Surrogate-model predictions

α-Al2O3 in R-3c, N on O's site next to interstitial Cr | estimated HSE06 | binding energy (isolated defects minus complex) for (N_O-Cr_i)⁺ formed from N_O⁻ + Cr_i²⁺: 2.18 eV
ferroelectric orthorhombic HfO2, Be substituting for Hf adjacent to Y substituting for Hf | ML-predicted HSE06 | binding energy (isolated defects minus complex) for (Be_Hf-Y_Hf)⁺ formed from Be_Hf⁺ + Y_Hf⁰: 1.3 eV
tetragonal ZrO2 in P4_2/nmc, Ni hopping between interstitial positions, net charge 0 | estimated r²SCAN | migration barrier: 1.37 eV
4H-SiC, Re substituting for Si adjacent to a Cl interstitial | ML-predicted HSE06 (remark: shallow levels aren't counted) | (0/-) defect level above the top of the valence band: 2.47 eV
hexagonal GaN, Mg substituting for Ga adjacent to Na substituting for Ga | ML-HSE06 | binding energy (isolated defects minus complex) for (Mg_Ga-Na_Ga)⁺ formed from Mg_Ga⁰ + Na_Ga⁺: 0.82 eV
alpha-quartz SiO2, Fe substituting for Si adjacent to a Si self-interstitial | ML-HSE06 (remark: shallow levels aren't counted) | (0/-) defect level above the top of the valence band: 5.68 eV
diamond cubic Si in Fd-3m, Ge on Si's site next to Pt on Si's site | estimated HSE06 | binding energy (isolated defects minus complex) for EF at the VBM: 0.01 eV